All results below come from a machine-learned surrogate that estimates what the named method would give; none is a calculation or measurement. Some random noise has been added.

System: a vacancy of Si next to Sc on Si's site in diamond cubic Si (Fd-3m); functional: ML-HSE; binding energy Eb (neutral defects, > 0 is attractive): 3.2 eV.
The entry for chromium at an interstitial site placed at the Zn-on-SiGe(001) interface (remark: an idealized interface) records the ML-r²SCAN dopant segregation energy as about -1.20 eV.
Evaluating the relaxed adhesion energy (work per area to split the interface, minimized over which surface keeps the impurity) for the Ag(111)/Si2N2O(010) junction incorporating 7.0e14 fluorine atoms per square centimetre (remark: this method failed its lab check) with ML-r²SCAN+rVV10 gives 0.8 J/m2.
Checked the ML-HSE association energy (neutral pair from neutral constituents, energy cost of separating the pair) for the Cd_Si–Ru_Ge center in zincblende GeSi (an ordered alloy) and got 0.32 eV.
In this work, the stepwise interstitial binding energy for the vacancy-centred SnV cluster in α-Ge with a single oxygen interstitial attached (remark: all defects neutral) at the ML-HSE level is about 1.6 eV.
For the total complex binding energy (summed formation energies of the neutral constituents minus that of the neutral cluster) of the MgSV complex in diamond cubic Si (Fd-3m), ML-HSE yields about 5.3 eV.
With the ML-HSE functional, the binding energy (positive if they attract) (between neutral defects) for the Zr–W complex (Zr_i–W_i) in 3C-carborundum (F-43m, cubic) works out to about 3.45 eV.
With ML-HSE, the E_b (neutral pair from neutral constituents, isolated defects minus complex) for the Ag–H complex (Ag_i–H_F) in calcium difluoride (Fm-3m) is 4.6 eV.
